Machine-learning estimates, not calculations

Calculations on HfH2(101) [I4/mmm] on a PtSi(011) [Pnma] substrate with surrogate r²SCAN+rVV10 yield a work of separation of 2.6 J m⁻².
Calculations on Fe3Al(110) [Fm-3m] on an YGa2(10-11) [P6/mmm] substrate with surrogate r²SCAN+rVV10 yield a work of separation of 2.8 J m⁻².